Surrogate-model predictions

bcc molybdenum(100)/tetragonal tantalum dioxide (100) interface
functional: ML-predicted r2SCAN+rVV10
work of separation: 2.39 J/m^2

c-BN(110)/rhombohedral KHoS$_2$(0001) interface
functional: ML-predicted r2SCAN+rVV10
work of separation: 0.34 J/m^2

Pnma Cr3C2(100) on Fm-3m NaCl(100)
functional: ML-predicted r2SCAN+rVV10
remark: this method failed a lab check: work of separation
work of separation: 0.61 J/m^2

tetragonal bismuth oxybromide (001)/orthorhombic strontium hafnate (010) interface
functional: ML-predicted r2SCAN+rVV10
work of separation: 0.56 J/m^2

orthorhombic rubidium tetrachlorozincate (010)/monoclinic scandium niobate (110) interface
functional: ML-predicted r2SCAN+rVV10
work of separation: 0.5 J/m^2

cubic thorium mononitride (100)/monoclinic aluminum niobate (001) interface
functional: ML-predicted r2SCAN+rVV10
remark: this method failed a lab check: work of separation
work of separation: 1.89 J/m^2

orthorhombic Pd$_3$Te$_2$(110)/tetragonal TiAlN$_2$(110) [rock salt (100)] interface
functional: ML-predicted r2SCAN+rVV10
work of separation: 1.28 J/m^2

orthorhombic palladium monosilicide (101)/cubic holmium monotelluride (100) interface
functional: ML-predicted r2SCAN+rVV10
work of separation: 1.75 J/m^2

D0a TaNi$_3$(100)/tantalum nitride (10$\bar{1}$0) [P$\bar{6}$m2] interface
functional: ML-predicted r2SCAN+rVV10
work of separation: 3.13 J/m^2

orthorhombic copper monotelluride (001)/cubic TiIr$_3$(111) interface
functional: ML-predicted r2SCAN+rVV10
work of separation: 1.71 J/m^2

C15 MgCu$_2$(110)/tetragonal Mo$_3$B$_2$(201) interface
functional: ML-predicted r2SCAN+rVV10
work of separation: 3.43 J/m^2

tetragonal tantalum dioxide (100)/orthorhombic platinum silicide (100) interface
functional: ML-predicted r2SCAN+rVV10
work of separation: 1.48 J/m^2

I-42d ZnSnP2(100) on I4/mmm Ba2SnO4(001)
functional: ML-predicted r2SCAN+rVV10
work of separation: 0.68 J/m^2

tetragonal cadmium germanium arsenide (110)/orthorhombic Na$_2$PtO$_2$(011) interface
functional: ML-predicted r2SCAN+rVV10
work of separation: 0.46 J/m^2

orthorhombic Ru$_2$Si(010)/rhombohedral RbSmO$_2$(10$\bar{1}$4) interface
functional: ML-predicted r2SCAN+rVV10
remark: this method failed a lab check: work of separation
work of separation: 1.13 J/m^2

ruthenium aluminide (110) on zirconium monosilicide (111)
functional: ML-predicted r2SCAN+rVV10
remark: this method has passed no lab check, and failed one on pairs that react
work of separation: 3.59 J/m^2

fcc copper(100)/silicon carbide (110) [F$\bar{4}$3m] interface
functional: ML-predicted r2SCAN+rVV10
remark: this method failed a lab check: work of separation
work of separation: 2.88 J/m^2

orthorhombic AlGaN$_2$(010) [wurtzite (10-10)]/tetragonal Ba$_2$OTe(001) interface
functional: ML-predicted r2SCAN+rVV10
work of separation: 1.23 J/m^2

hexagonal magnesium(0001)/cubic sodium chloride (100) interface
functional: ML-predicted r2SCAN+rVV10
remark: this method failed a lab check: work of separation
work of separation: 0.18 J/m^2

hexagonal zinc(0001)/cubic zinc diselenide (100) interface
functional: ML-predicted r2SCAN+rVV10
remark: this method failed a lab check: work of separation
work of separation: 0.59 J/m^2

P63/mmc BN(0001) on R-3c Cr2O3(0001)
functional: ML-predicted r2SCAN+rVV10
work of separation: 0.44 J/m^2

orthorhombic ruthenium diarsenide (010)/rhombohedral KDyS$_2$(0001) interface
functional: ML-predicted r2SCAN+rVV10
work of separation: 0.24 J/m^2

cubic Mo$_3$Ga(110)/NiAs-type rhodium monotelluride (10$\bar{1}$0) interface
functional: ML-predicted r2SCAN+rVV10
work of separation: 3.08 J/m^2

nickel monoaluminide (110) on potassium magnesium fluoride (110)
functional: ML-predicted r2SCAN+rVV10
remark: this method failed a lab check: a work of adhesion's change between two substrates
work of separation: 0.55 J/m^2